| crystal | symmetry | theory | remark | result |
|---|---|---|---|---|
| SrPoO3 | P21/m | ML-r2SCAN and HSE06 | - | ε(0) 16.5 |
| H<sub>2</sub>ILi | Cmcm | ML-r2SCAN+rVV10, quasi-harmonic to first order | - | α<sub>V</sub>/3 at room temperature (r2SCAN) 33.2 ppm/K |
| cubic PbS(100)/triclinic HfZrO<sub>4</sub>(110) [baddeleyite (110)] | - | ML-r2SCAN+rVV10 | this method failed a lab check | work of separation per unit area 0.92 J/m^2 |
| AuBaSr<sub>2</sub> | R-3m | ML-r2SCAN meta-GGA | - | estimated energy band gap 0.00 eV |